Surrogate-model predictions

Formula  Functional  Remark  Work of separation [J/m²]
Cmcm Gd3NbO7(100) on Pnma YF3(010)  ML-estimated r²SCAN+rVV10  -  1.38
orthorhombic AgCuS (010) with a hexagonal MoN (10$\bar{1}$0) overlayer  ML-estimated r²SCAN+rVV10  this method failed a lab check: work of separation  1.91